Q: What does ML-DFT-r2SCAN give for YAl₄Au₂La [P4/nmm]?
A: The longitudinal elastic wave velocity (v_l) is 4.70 km s⁻¹.

Task: estimate the ML-r2SCAN+U result for EuGaO3 [Pnma].
Answer: longitudinal elastic wave velocity (v_l) 6.28 km s⁻¹

Task: estimate the ML-r2SCAN+rVV10 result for GeMoO₅ [P-1].
Answer: longitudinal elastic wave velocity (v_l) 6.01 km s⁻¹

Task: estimate the ML-r2SCAN+U result for MnCoGdSrO₆ [P1].
Answer: longitudinal elastic wave velocity (v_l) 6.56 km s⁻¹

Q: What does ML-DFT-r2SCAN give for BiPa₄Ba₄F₃₀ [Immm]?
A: The longitudinal elastic wave velocity (v_l) is 3.85 km s⁻¹.

Q: What does ML-DFT-r2SCAN give for Ru₉Mg₅P₇ [P-6]?
A: The longitudinal elastic wave velocity (v_l) is 6.48 km s⁻¹.

Task: estimate the ML-DFT-r2SCAN result for RhS2As3 [Imm2].
Answer: longitudinal elastic wave velocity (v_l) 4.73 km s⁻¹

Q: What does ML-DFT-r2SCAN give for Cu₂VBa₃F₃ [Cm]?
A: The longitudinal elastic wave velocity (v_l) is 3.50 km s⁻¹.

Q: What does ML-DFT-r2SCAN give for Pt₅MoSr₃Ca₂ [P-6m2]?
A: The longitudinal elastic wave velocity (v_l) is 3.58 km s⁻¹.

Q: What does ML-r2SCAN+rVV10 give for RhNi₂Te₄ [I-42m]?
A: The longitudinal elastic wave velocity (v_l) is 3.72 km s⁻¹.

Task: estimate the ML-DFT-r2SCAN result for InMgLi₂ [Fm-3m].
Answer: longitudinal elastic wave velocity (v_l) 4.51 km s⁻¹

Task: estimate the ML-DFT-r2SCAN result for Sr2BeO3 [Imm2].
Answer: longitudinal elastic wave velocity (v_l) 5.96 km s⁻¹

Task: estimate the ML-r2SCAN+U result for NiKAsO₄ [R-3].
Answer: longitudinal elastic wave velocity (v_l) 5.21 km s⁻¹

Task: estimate the ML-DFT-r2SCAN result for PtFe₆P₄ [P-6m2].
Answer: longitudinal elastic wave velocity (v_l) 5.19 km s⁻¹

Task: estimate the ML-DFT-r2SCAN result for Ca₂Ru [Pnnm].
Answer: longitudinal elastic wave velocity (v_l) 4.35 km s⁻¹

Q: What does ML-DFT-r2SCAN give for Nb₃Sc₂B₆ [Cmmm]?
A: The longitudinal elastic wave velocity (v_l) is 8.93 km s⁻¹.

Q: What does ML-DFT-r2SCAN give for In₂CuZr₃ [P4/mmm]?
A: The longitudinal elastic wave velocity (v_l) is 4.65 km s⁻¹.

Task: estimate the ML-r2SCAN+rVV10 result for VTiSe₃ [C2/m].
Answer: longitudinal elastic wave velocity (v_l) 4.42 km s⁻¹

Q: What does ML-DFT-r2SCAN give for Al₂Co₃Dy [P6/mmm]?
A: The longitudinal elastic wave velocity (v_l) is 5.36 km s⁻¹.

Task: estimate the ML-r2SCAN+U result for W₂InV₂AlO₁₂ [P2₁].
Answer: longitudinal elastic wave velocity (v_l) 6.86 km s⁻¹

Q: What does ML-DFT-r2SCAN give for MgSr₂BaGe₂O₈ [P-3m1]?
A: The longitudinal elastic wave velocity (v_l) is 5.93 km s⁻¹.

Q: What does ML-DFT-r2SCAN give for PdRa₂O₄ [I4/mmm]?
A: The longitudinal elastic wave velocity (v_l) is 4.32 km s⁻¹.

Q: What does ML-DFT-r2SCAN give for In₅Te₃As₂Ir₁₀ [P4/mmm]?
A: The longitudinal elastic wave velocity (v_l) is 3.96 km s⁻¹.

Q: What does ML-DFT-r2SCAN give for Bi₃Pd₄Ba₂Sb [P-4m2]?
A: The longitudinal elastic wave velocity (v_l) is 3.28 km s⁻¹.